Approximate values from a learned model for known or invented materials (not calculations)

| Crystal | Method | Electron barrier [eV] |
|---|---|---|
| V2O5(001) (shcherbinaite structure)–Ga(010) interface | ML-r2SCAN+rVV10 with HSE06 band edges | 0.37 |
| Cu3Au(111) on GaPO4(01−12) (berlinite structure) | ML-r2SCAN+rVV10 with HSE06 band edges | 2.58 |
| SiO2(111) (α-cristobalite structure)–K(110) interface | ML-r2SCAN+rVV10 with HSE06 band edges | 2.64 |
| SrF2(111) (fluorite structure)–Hf(0001) interface | ML-r2SCAN+rVV10 with HSE06 band edges | 2.18 |
| HfSiO4(100) (zircon structure)–Mo(110) interface | ML-r2SCAN+rVV10 with HSE06 band edges | 2.50 |
| TiO2(110) (brookite structure)–Pt3Sn(111) interface | ML-r2SCAN+rVV10 with HSE06 band edges | 0.61 |
| Zr-terminated SrZrO3(101) (orthorhombic perovskite structure)–Al(111) interface | ML-r2SCAN+rVV10 with HSE06 band edges | 1.31 |
| KBr(110) (rock salt structure)–Hf(0001) interface | ML-r2SCAN+rVV10 with HSE06 band edges | 1.23 |
| BaO(110) (rock salt structure)–Cu(111) interface | ML-r2SCAN+rVV10 with HSE06 band edges | 0.96 |
| BeAl2O4(101) (olivine structure)–TiN(001) interface | ML-r2SCAN+rVV10 with HSE06 band edges | 3.65 |
| MgO(001) (rock salt structure)–Pt(111) interface | ML-r2SCAN+rVV10 with HSE06 band edges | 4.45 |
| LaPO4(001) (monazite structure)–Rh(111) interface | ML-r2SCAN+rVV10 with HSE06 band edges | 3.67 |
| ZrO2(210) (polar orthorhombic hafnia structure)–Sc(0001) interface | ML-r2SCAN+rVV10 with HSE06 band edges | 0.89 |
| SrF2(110) (fluorite structure)–TiAl(101) interface | ML-r2SCAN+rVV10 with HSE06 band edges | 2.55 |
| Ti-terminated CaTiO3(010) (orthorhombic perovskite structure)–CuAu(101) interface | ML-r2SCAN+rVV10 with HSE06 band edges | 0.59 |
| In2O3(01−12) (corundum structure)–CuZn(110) interface | ML-r2SCAN+rVV10 with HSE06 band edges | -0.12 |
| CaTiO3(100) (orthorhombic perovskite structure)–Mo(110) interface | ML-r2SCAN+rVV10 with HSE06 band edges | 0.05 |
| La2SiO5(100) (X1 oxyorthosilicate structure)–Ni(001) interface | ML-r2SCAN+rVV10 with HSE06 band edges | 2.67 |
| La2SiO5(100) (X1 oxyorthosilicate structure)–CuAu(101) interface | ML-r2SCAN+rVV10 with HSE06 band edges | 3.19 |
| PbWO4(101) (scheelite structure)–V(110) interface | ML-r2SCAN+rVV10 with HSE06 band edges | 1.17 |
| Nb2O5(100) (B-type pentoxide structure)–Al(001) interface | ML-r2SCAN+rVV10 with HSE06 band edges | 0.32 |
| ZnGa2O4(001) (spinel structure)–Ni(111) interface | ML-r2SCAN+rVV10 with HSE06 band edges | 1.24 |
| C(111) (diamond structure)–Cu3Au(111) interface | ML-r2SCAN+rVV10 with HSE06 band edges | 3.82 |
| Mg2SiO4(100) (olivine structure)–Ni(111) interface | ML-r2SCAN+rVV10 with HSE06 band edges | 3.57 |